Estimated by a model fitted to DFT

We ran ML-estimated HSE06 on the first-neighbour pair formed by O substituting for Si and the O_i defect in silicon (remark: shallow levels aren't counted) and found that its charge transition level (+1/0) below the conduction band minimum is 0.75 eV.

We ran surrogate HSE06 on S(i) in the +2 charge state in YOF (rhombohedral) and found that its activation energy for migration is 1.52 eV.

We ran surrogate r2SCAN on Ru_N with a neighbouring V_N in TiN (rock-salt) and found that its rate-limiting migration barrier is 3.78 eV.

When the Cu_Ti-N_i complex in tetragonal SrTiO3 (I4/mcm) is calculated with ML-HSE06 (remark: shallow levels aren't counted), the -1/-2 charge-state transition energy above the VBM is 1.9 eV.

We ran surrogate HSE06 on N on O's site next to interstitial F in θ-Al2O3 and found that its binding energy (attraction positive) for N_O(+1) + F_i(+1) → N_O–F_i(+2) is 2.91 eV.

We ran ML-predicted HSE06 on Te on N's site next to Ti on Al's site in wurtzite AlN (remark: shallow levels aren't counted) and found that its ε(0/-1) above the valence band maximum is 5.51 eV.

We ran ML-estimated HSE06 on a Si_Ge substitution next to a Cu atom at an interstitial site in diamond-cubic Ge (Fd-3m) and found that its neutral-state association energy is 0.04 eV.

When the 1NN complex of Nb occupying one Zr site with a single Cu atom replacing Zr in monoclinic ZrO2 is calculated with surrogate HSE06, the binding energy when E_F lies at the host's own trapped hole's level is 0.01 eV.

When Mn substituting C and migrating via a C vacancy in TaC (rock-salt) is calculated with surrogate r2SCAN, the activation energy for migration is 4.13 eV.

We ran ML-HSE06 on S on N's site next to Sc on B's site in cubic BN and found that its defect-pair binding energy for S_N(+1) + Sc_B(0) + 2 e⁻ → S_N–Sc_B(-1) is -0.1 eV.

When Mg_int(+2) in SiC (3C) is calculated with ML-estimated r2SCAN, the kinetic barrier to long-range diffusion is 2.57 eV.

When the first-neighbour pair formed by an extra C atom between lattice sites and the O interstitial in zinc-blende SiGe (F-43m) (an ordered alloy) is calculated with ML-HSE06, the binding energy evaluated at the conduction band's bottom is 0.86 eV.